Estimates, from a fitted model

# ML-estimated melting point [K]; ML-estimated bulk modulus [gigapascals]
Re0.11W0.89O3 = 1546, 113
InRh2 = 1645, 184
Ba2MgF6 = 1319, 62
MoNi = 1798, 243
LiZrSN = 1914, 96
PbSb2Te2Au2 = 803, 52
Ca6Ge9WO26 = 1625, 106
InCoBr3 = 712, 17.1